{"compound": "Ge10H22N2O", "space_group": "C2/c", "method": "ML-r2SCAN+rVV10 shifted to the HSE06 gap", "efficiency of an ideal solar cell 0.5 μm thick by direct absorption [%]": 0.3}
{"compound": "Be2Sn2As3P", "space_group": "C2", "method": "ML-r2SCAN shifted to the HSE06 gap", "efficiency of an ideal solar cell 0.5 μm thick by direct absorption [%]": 15.6}
{"compound": "K3VO2Te2", "space_group": "P21/c", "method": "ML-r2SCAN shifted to the HSE06 gap", "efficiency of an ideal solar cell 0.5 μm thick by direct absorption [%]": 13.1}
{"compound": "Mg7Hg4Zn4SnS16", "space_group": "I-4", "method": "ML-r2SCAN shifted to the HSE06 gap", "efficiency of an ideal solar cell 0.5 μm thick by direct absorption [%]": 20.6}
{"compound": "barium niobium oxide (Ba3Nb2O8)", "space_group": "P21/c", "method": "ML-r2SCAN+rVV10 shifted to the HSE06 gap", "efficiency of an ideal solar cell 0.5 μm thick by direct absorption [%]": 0.0}
{"compound": "KSr2SbO", "space_group": "Pm", "method": "ML-r2SCAN+rVV10 shifted to the HSE06 gap", "efficiency of an ideal solar cell 0.5 μm thick by direct absorption [%]": 26.4}
{"compound": "lithium aluminum gold sulfide (LiAl2AuS2)", "space_group": "R3m", "method": "ML-r2SCAN shifted to the HSE06 gap", "efficiency of an ideal solar cell 0.5 μm thick by direct absorption [%]": 11.5}
{"compound": "KInVNa6", "space_group": "C2", "method": "ML-r2SCAN+U+rVV10 shifted to the HSE06 gap", "efficiency of an ideal solar cell 0.5 μm thick by direct absorption [%]": 13.5}